Rough figures, taken from calculations and perturbed at random.

Approximate HSE06 predicts the Em (3D) for S migration by the interstitial mechanism in InP (F-43m, zinc-blende, charge 0) to be 0.44 eV.
Approximate r2SCAN | Mg_Al or Mg_Ga at the AlAs/GaAs(001) interface (1.56×10¹⁴ per cm²) | segregation energy E_seg from the AlAs interior | -0.1 eV
When a KxAg1−xNbO3 (x = 0.5)/LaxY1−xScO3 (x = 0.5) heterostructure on K0.5Ag0.5NbO3(001) (remark: this method failed a lab check: barrier for electrons) is treated with approximate dielectric-dependent hybrid with spin–orbit coupling, the ΔEc (La0.5Y0.5ScO3 relative to K0.5Ag0.5NbO3) is about 3.0 eV.
For F migration by the vacancy mechanism in GeO2 (P42/mnm, rutile, on O's site, paired with a vacancy of O, charge +3) (remark: The guest and the vacancy have formal charges of one sign, so they may repel, and be kept together only by the definition), the Em (3D, upper bound) at the approximate r2SCAN level of theory is 1.20 eV.
If you need the vacancy formation energy E_f for diffusion of the Ta_Ag-V_Ag complex in fcc Ag (remark: The lowest form has the vacancy as far from the guest as the definition allows, so they may repel, and be kept together only by the definition), approximate r2SCAN gives 0.9 eV.
Estimated Em (3D) for diffusion of interstitial fluorine in zincblende InP (singly negative) (approximate HSE06): 1.4 eV.
The association energy (energy cost of separating the pair) for (Al_Si–Al_Si)⁻ from Al_Si⁻ + Al_Si⁰ that approximate PBE0 assigns to the Al_Si-Al_Si associate in beta-Si3N4 (P6_3/m) is about 0.3 eV.
Method: approximate HSE06; property: association energy (energy cost of separating the pair) for (Nb_Sn–V_Sn)³⁻ from Nb_Sn⁺ + V_Sn⁴⁻; structure: the Nb_Sn-V_Sn associate in rutile SnO2 (remark: Nb_Sn–v_Sn can rearrange into a lower defect; v_Sn(-4) may not be converged; v_Sn can rearrange into a lower defect); value: about 2.8 eV.
Note on AlSb on amorphous Al2O3 (remark: a learned potential made the glass): unrelaxed W_sep with approximate r2SCAN is about 1.44 J/m2.
In the approximate r2SCAN description of Hf on Zr's site next to a vacancy of O in monoclinic ZrO2 (P21/c), the E_rel (lowest found at r = 5.02 Å, q = +2, zero at the nearest pair) is 0.10 eV.
Question: For the Al_Zn-V_In associate in InGaZnO4 (P2/m, an ordered alloy) (remark: Al_Zn–v_In(0) can rearrange into a lower defect; Al_Zn–v_In can rearrange into a lower defect; the host may rearrange around v_In(0)), what is the association energy (energy cost of separating the pair) for neutral defects in approximate HSE06? Answer: 1.71 eV.
